Machine-learning estimates, not calculations

{"formula": "Pm-3m LuMg(100) on F-43m InP(100)", "xc": "surrogate r²SCAN+rVV10", "remark": "this method failed a lab check: work of separation", "work of separation [J/m²]": 3.38}
{"formula": "Pm-3m ScPd3(111) on P-3m1 CaCd2P2(0001)", "xc": "surrogate r²SCAN+rVV10", "remark": "this method failed a lab check: work of separation", "work of separation [J/m²]": 1.71}
{"formula": "cubic Nb3Ge(111)/rhombohedral Bi2Te2S(0001)", "xc": "surrogate r²SCAN+rVV10", "remark": "this method failed a lab check: work of separation", "work of separation [J/m²]": 1.99}
{"formula": "hexagonal AuSn(10-11)/monoclinic Sc2Si2O7(010)", "xc": "surrogate r²SCAN+rVV10", "remark": "this method failed a lab check: work of separation", "work of separation [J/m²]": 0.91}
{"formula": "tetragonal Ta2Se(001)/orthorhombic SrSn(010)", "xc": "surrogate r²SCAN+rVV10", "work of separation [J/m²]": 0.7}
{"formula": "tetragonal Ta2B(101)/trigonal Si3N4(10-10)", "xc": "surrogate r²SCAN+rVV10", "remark": "this method failed a lab check: work of separation", "work of separation [J/m²]": 3.94}
{"formula": "trigonal TiTe2(0001)/trigonal MgCl2(0001)", "xc": "surrogate r²SCAN+rVV10", "remark": "this method failed a lab check: work of separation", "work of separation [J/m²]": 0.24}
{"formula": "Cmcm ZrSi(010) on P4/nmm NaMgAs(101)", "xc": "surrogate r²SCAN+rVV10", "remark": "this method failed a lab check: work of separation", "work of separation [J/m²]": 0.74}
{"formula": "P42/mnm RuO2(101) on P3221 SiO2(01-11)", "xc": "surrogate r²SCAN+rVV10", "remark": "this method failed a lab check: work of separation", "work of separation [J/m²]": 1.6}
{"formula": "orthorhombic Zr3AlN(021)/CsCl-type SmRh(100)", "xc": "surrogate r²SCAN+rVV10", "work of separation [J/m²]": 4.31}
{"formula": "kagome CoSn(0001)/orthorhombic PbCl2(001)", "xc": "surrogate r²SCAN+rVV10", "remark": "this method failed a lab check: work of separation", "work of separation [J/m²]": 0.8}
{"formula": "rock-salt InTe(110)/hexagonal TaB2(10-12)", "xc": "surrogate r²SCAN+rVV10", "work of separation [J/m²]": 1.98}
{"formula": "hcp Tl(0001)/cubic TiCoSb(110)", "xc": "surrogate r²SCAN+rVV10", "remark": "this method failed a lab check: work of separation", "work of separation [J/m²]": 1.35}
{"formula": "Pm-3m PrB6(111) on P63/mmc Lu(0001)", "xc": "surrogate r²SCAN+rVV10", "work of separation [J/m²]": 2.93}
{"formula": "P63/mmc Ti2GaN(0001) on Fd-3m C(111)", "xc": "surrogate r²SCAN+rVV10", "remark": "this method failed a lab check: work of separation", "work of separation [J/m²]": 7.08}
{"formula": "TiSi2(021) [Cmcm]/cubic RuAl(110)", "xc": "surrogate r²SCAN+rVV10", "work of separation [J/m²]": 4.01}
{"formula": "La(001) coating on BN(110) (zinc blende type)", "xc": "surrogate r²SCAN+rVV10", "remark": "this method failed its lab check", "work of separation [J/m²]": 1.73}
{"formula": "P63/mmc Er(0001) on P63/mcm Ti5Si3(0001)", "xc": "surrogate r²SCAN+rVV10", "work of separation [J/m²]": 2.98}
{"formula": "Cmcm TaB(010) on P-421c Pd4S(001)", "xc": "surrogate r²SCAN+rVV10", "work of separation [J/m²]": 5.44}
{"formula": "Na(110) coating on HfO2(001) (baddeleyite type)", "xc": "surrogate r²SCAN+rVV10", "remark": "this method failed a lab check: a work of adhesion's change between two substrates", "work of separation [J/m²]": 0.92}
{"formula": "antiperovskite K3OI(100)/orthorhombic antiperovskite Ba3GeO(010)", "xc": "surrogate r²SCAN+rVV10", "work of separation [J/m²]": 0.89}
{"formula": "P3121 AlPO4(0001) on P3121 Se(10-10)", "xc": "surrogate r²SCAN+rVV10", "work of separation [J/m²]": 0.5}
{"formula": "L12 VIr3(100)/monoclinic AlGa3N4(010) [wurtzite (11-20)]", "xc": "surrogate r²SCAN+rVV10", "remark": "this method failed a lab check: work of separation", "work of separation [J/m²]": 4.19}
{"formula": "I-42d CaGeN2(101) on P42/mnm GeO2(101)", "xc": "surrogate r²SCAN+rVV10", "work of separation [J/m²]": 2.2}